Estimated by a model fitted to DFT

RuAl(100) deposited on MnO2(110) by estimated r2SCAN+rVV10 (remark: this method failed a lab check: work of separation) => work per unit area to separate the interface into two free surfaces 3.35 J/m^2
R-3m Bi3Se4(0001) on Pm-3m Sc3InN(100) by estimated r2SCAN+rVV10 => work per unit area to separate the interface into two free surfaces 2.67 J/m^2
P42/mnm MoO2(101) on R-3m NaScO2(0001) by estimated r2SCAN+rVV10 (remark: this method failed a lab check: work of separation) => work per unit area to separate the interface into two free surfaces 0.69 J/m^2
Nb2GaC(0001) deposited on SmSF(001) by estimated r2SCAN+rVV10 (remark: this method failed a lab check: work of separation) => work per unit area to separate the interface into two free surfaces 2.68 J/m^2
YPt2(110) deposited on BaSiO3(001) by estimated r2SCAN+rVV10 (remark: this method failed a lab check: work of separation) => work per unit area to separate the interface into two free surfaces 0.92 J/m^2
Fe2B(101) deposited on Zr5Al3C(10-10) by estimated r2SCAN+rVV10 => work per unit area to separate the interface into two free surfaces 3.52 J/m^2
Mo3Si(111) deposited on Ru(10-10) by estimated r2SCAN+rVV10 => work per unit area to separate the interface into two free surfaces 5.14 J/m^2
AlInAs2(100) [zincblende (110)] deposited on BaZrO3(110) by estimated r2SCAN+rVV10 => work per unit area to separate the interface into two free surfaces 1.71 J/m^2